# A fitted model's guesses for possibly hypothetical materials (not first-principles results)

orthorhombic Cd3Ag3Te2RuCl8 in Pnma, No. 62 / ML-r2SCAN+rVV10 / m_e*: 6.7 m0
monoclinic KSn(C2O4)F in P21/c, No. 14 / ML-r2SCAN+rVV10 / m_e*: 4.3 m0
GdCoTeO6 in I41/amd / ML-r2SCAN meta-GGA / m_e*: 5.7 m0
tetragonal YScGeO4 in I4/mmm, No. 139 / ML-r2SCAN meta-GGA / m_e*: 0.59 m0
monoclinic Bi2Tl4S9 in P21/m, No. 11 / ML-r2SCAN, over all directions / m_e*: 0.40 m0
orthorhombic (NH4)2H2P2O6 in Pccn, No. 56 / ML-r2SCAN+rVV10 / m_e*: 0.77 m0
monoclinic Ti2ZnGe2O9 in C2/m, No. 12 / ML-r2SCAN meta-GGA / m_e*: 1.87 m0
triclinic C11H7ClV4O in P-1, No. 2 / ML-r2SCAN+rVV10 / m_e*: 8.6 m0
Cs2NaPaS4 in P2/m / ML-r2SCAN+rVV10 / m_e*: 7.0 m0
RbTaOBr2F2 in C2 / ML-r2SCAN+rVV10 / m_e*: 3.4 m0
SrLi2Ca3Ta8Ag6O28 in C2 / ML-r2SCAN meta-GGA / m_e*: 0.76 m0
monoclinic Bi2Te3 (bismuth telluride) in Cc, No. 9 / ML-r2SCAN+rVV10 / m_e*: 0.204 m0